Estimates, from a fitted model

For each compound: ML-estimated bulk modulus [GPa]; ML-estimated isotropic shear modulus [GPa]; ML-estimated melting temperature [K]
intermetallic GaRe2 (space group P63/mmc, #194): 270 123 2164
Ta2O3: 181 88 2340
zirconium molybdenum silicide (ZrMoSi): 177 108 2561
K2Co2SiO6: 69 33.1 1343
Ge0.85Si0.15O2: 60 35.2 1329
intermetallic CeZr3Mn: 69 26.9 1247
zinc chromium telluride (ZnCr2Te4): 57 25.5 1295
FeBi0.5Sc0.5O3: 147 63 1555
scandium zirconium fluoride (Sc0.48Zr0.52F3.4): 60 42.2 1494
intermetallic Co0.06Au0.94: 172 29.9 1203
lanthanum chromium arsenide (LaCrAs3) (space group Pbcm, #57): 98 44.4 1485
OAl2: 113 66 1473
manganese scandium oxide (MnSc2O4): 172 67 2278
hafnium niobium carbide (Hf0.9Nb0.1C0.967): 246 195 3884
manganese gallium indium carbide (Mn2Ga0.9In0.1C) (space group P63/mmc, #194): 137 81 1420
Ca2InReO6: 162 65 1832
TeS2 (tellurium disulfide): 16.3 11.8 567
Mn0.405P0.405Se2: 22.7 12.3 774
Ti2AlC0.9N0.1: 145 115 2253
ZnBPO: 128 76 1580
Sm2Zn4CdSe4S4: 56 26.5 1413
cesium calcium cadmium fluoride (Cs6CaCd2F12): 34.0 15.4 1061
MnSe1.2S0.8: 58 32.5 1141
tungsten chromium nitride (W0.97Cr0.03N0.98): 393 176 2423
PrLuFe2Si6Mn: 131 83 1550
NaGe3BS8: 26.0 14.7 856
zirconium germanide (Zr3Ge2): 126 82 2519
Te2Se7: 17.4 12.4 571
Ga2GeSe: 64 32.5 960
intermetallic YV2: 88 21.9 1509
CaTa4O8: 187 95 2242
aluminum carbide (Al2C3): 172 98 1874